# Output of a DFT surrogate for real and hypothetical materials (not simulated directly)

ML-DFT (r2SCAN) run on NbSr₅P₄F₂ (space group Amm2) finished: elastic stiffness constant C66 = 24 GPa
ML-r2SCAN+rVV10 and r2SCAN run on P₂O₃ (space group P2₁) finished: elastic stiffness constant C66 = 14 GPa
ML-DFT (r2SCAN) run on La4Sn3O10 (space group I4/mmm) finished: elastic stiffness constant C66 = 56 GPa
ML-DFT (r2SCAN) run on SrAgS₂O₈ (space group P1̄) finished: elastic stiffness constant C66 = 26 GPa
ML-DFT (r2SCAN) run on Y5Pt2 (space group C2/c) finished: elastic stiffness constant C66 = 21 GPa
ML-r2SCAN+rVV10 run on H₈C₁₁SN₅O₃ (space group P2₁/c) finished: elastic stiffness constant C66 = 7 GPa
ML-DFT (r2SCAN) run on In₄Ni₂LaCa (space group Amm2) finished: elastic stiffness constant C66 = 59 GPa
ML-DFT (r2SCAN) run on Pt₃Sn₄Ni₄Sc₂La₅ (space group P4̄m2) finished: elastic stiffness constant C66 = 39 GPa
ML-DFT (r2SCAN) run on Ti2AgIr (space group P4/mmm) finished: elastic stiffness constant C66 = 46 GPa
ML-DFT (r2SCAN) run on Ca2In3 (space group Fdd2) finished: elastic stiffness constant C66 = 27 GPa
ML-DFT (r2SCAN) run on Co₆Sc₅Sb (space group Cmmm) finished: elastic stiffness constant C66 = 70 GPa
ML-DFT (r2SCAN) run on Y3NiS2 (space group I4/mmm) finished: elastic stiffness constant C66 = 60 GPa
ML-r2SCAN+rVV10 run on S₂₀H₁₈F₄N₂CaO₆ (space group P1̄) finished: elastic stiffness constant C66 = 7 GPa
ML-DFT (r2SCAN) run on Rb2H2SiP4O14 (space group P-1) finished: elastic stiffness constant C66 = 21 GPa
ML-r2SCAN+rVV10 run on Mg2Sr2P2O (space group I4/mmm) finished: elastic stiffness constant C66 = 75 GPa
ML-r2SCAN+rVV10 run on ZrAuSr₂S₅ (space group Cmc2₁) finished: elastic stiffness constant C66 = 27 GPa
ML-DFT (r2SCAN) run on InAu₂Mg₇ (space group I4/mmm) finished: elastic stiffness constant C66 = 28 GPa
ML-DFT (r2SCAN) run on HfAu₂Mg₇ (space group I4/mmm) finished: elastic stiffness constant C66 = 30 GPa
ML-DFT (r2SCAN) run on IrPuGe₂ (space group Immm) finished: elastic stiffness constant C66 = 57 GPa
ML-DFT (r2SCAN) run on Ga₂Cu₄Sc₃ (space group C2/m) finished: elastic stiffness constant C66 = 58 GPa
ML-DFT (r2SCAN) run on Lu₃SbO₃ (space group C2/m) finished: elastic stiffness constant C66 = 54 GPa
ML-DFT (r2SCAN) run on Ga₃Rb₄Ca₂Ge (space group P4̄m2) finished: elastic stiffness constant C66 = 10 GPa
ML-r2SCAN+rVV10 run on AlAuSe₂ (space group Pccm) finished: elastic stiffness constant C66 = 13 GPa
ML-DFT (r2SCAN) run on Mg₅LaBa₄ (space group P4/mmm) finished: elastic stiffness constant C66 = 24 GPa